Estimates for ideal, clean interfaces

I4/m Nb4N5(001) on Pm-3m YZn(110) / surrogate r²SCAN+rVV10 / W_sep 2.7 J m-2
film of body-centered cubic Ag3PO4 (110) on orthorhombic SrZrO3 (001) / surrogate r²SCAN+rVV10 / W_sep 1.5 J m-2
film of cubic LaRu2 (111) on β-TeO3 (01-12) / surrogate r²SCAN+rVV10 (remark: this method failed a lab check: work of separation) / W_sep 4.9 J m-2
film of rhombohedral Ti2O3 (01-12) on foordite SnNb2O6 (100) / surrogate r²SCAN+rVV10 (remark: this method failed a lab check: work of separation) / W_sep 1 J m-2